A fitted model's guesses for materials that may not exist.

Calculations on In$_{3}$Ir$_{18}$Rh$_{12}$Pb$_{2}$Au$_{10}$ in Cm, No. 8 with ML-DFT (r2SCAN) yield a T$_{lum}$ (film thickness 10 nm) of 15.2 %.
With ML-DFT (r2SCAN), we obtain for Ho$_{4}$NiGa$_{12}$ in Im$\bar{3}$m, No. 229 a T$_{lum}$ (film thickness 10 nm) of 14.1 %.
With ML-DFT (r2SCAN), we obtain for Sr2MgIn7 in P4mm a T$_{lum}$ (film thickness 10 nm) of 15.8 %.
Calculations on Ca2Cu7Hg in P-4m2 with ML-DFT (r2SCAN) yield a T$_{lum}$ (film thickness 10 nm) of 41.7 %.
With ML-DFT (r2SCAN), we obtain for Co$_{4}$Ga$_{3}$Ge in P6$_{3}$mc, No. 186 a T$_{lum}$ (film thickness 10 nm) of 32.0 %.
With ML-DFT (r2SCAN), we obtain for Y$_{2}$Ni$_{5}$C$_{3}$ in P4/mbm, No. 127 a T$_{lum}$ (film thickness 10 nm) of 35.3 %.
Calculations on Sr$_{4}$OsN$_{4}$ in P$\bar{1}$, No. 2 with ML-DFT (r2SCAN) yield a T$_{lum}$ (film thickness 10 nm) of 65.6 %.
Calculations on SiAg$_{4}$SnTe$_{6}$ in Imm2, No. 44 with ML-r2SCAN+rVV10 yield a T$_{lum}$ (film thickness 10 nm) of 55.1 %.